ML-DFT (r2SCAN) gives the Co/Si(110) contact an interface energy E_int of 0.60 J m⁻².

ML-DFT (r2SCAN) gives the VPt3/BAs(110) contact an interface energy E_int of 1.10 J m⁻².

ML-DFT (r2SCAN) gives the Pt5Ga3/In2AsP(110) contact an interface energy E_int of 0.48 J m⁻².

ML-DFT (r2SCAN) predicts that the Ni2P/Si(100) contact, with Hf segregated at the interface has an interface energy E_int of 0.42 J m⁻².

ML-DFT (r2SCAN) predicts that the PtSn2/Si(100) contact has an interface energy E_int of 0.64 J m⁻².

ML-DFT (r2SCAN) predicts that Hf2Pd on c-BN(001) has an interface energy E_int of 2.34 J m⁻².

ML-DFT (r2SCAN) gives ZrTe3 on c-BN(110) an interface energy E_int of 3.10 J m⁻².

ML-DFT (r2SCAN) gives the YGa2/AlP(001) contact an interface energy E_int of 0.38 J m⁻².

ML-DFT (r2SCAN) gives the PtGe2/GaN(0001) contact an interface energy E_int of 1.37 J m⁻².

ML-DFT (r2SCAN) gives the Pt2Ga3/Cd2SeTe(110) contact an interface energy E_int of 0.73 J m⁻².

ML-DFT (r2SCAN) gives the AuAl2/GaN(10-10) contact an interface energy E_int of 0.78 J m⁻².

ML-DFT (r2SCAN) predicts that the Be5Au/InGaAs2(001) contact has an interface energy E_int of 0.85 J m⁻².

ML-DFT (r2SCAN) predicts that the MoB/GaP(100) contact has an interface energy E_int of 1.78 J m⁻².

ML-DFT (r2SCAN) gives the Ti3Rh5/InAlAs2(001) contact an interface energy E_int of 0.84 J m⁻².

ML-DFT (r2SCAN) gives the La2Ni3/InAlAs2(110) contact an interface energy E_int of -1.57 J m⁻².

ML-DFT (r2SCAN) predicts that Ta2Si on CdTe(110) has an interface energy E_int of 1.50 J m⁻².

ML-DFT (r2SCAN) gives NbH2 on AlGaN2(10-10) an interface energy E_int of 1.24 J m⁻².

ML-DFT (r2SCAN) gives HfNi2Ga on CdZnTe2(001) an interface energy E_int of 0.57 J m⁻².

ML-DFT (r2SCAN) predicts that the HfGe2/CdZnTe2(110) contact has an interface energy E_int of 0.63 J m⁻².

ML-DFT (r2SCAN) gives ScPt3 on O-terminated diamond(110) an interface energy E_int of 0.56 J m⁻².

ML-DFT (r2SCAN) predicts that the ZrGe/F-terminated diamond(100) contact has an interface energy E_int of -2.66 J m⁻².

ML-DFT (r2SCAN) gives the NiP/Ge(110) contact an interface energy E_int of 1.02 J m⁻².

ML-DFT (r2SCAN) predicts that Ca on α-Ga2O3(0001) has an interface energy E_int of -6.35 J m⁻².

ML-DFT (r2SCAN) gives the CuAl2/SiGe(110) contact an interface energy E_int of 1.00 J m⁻².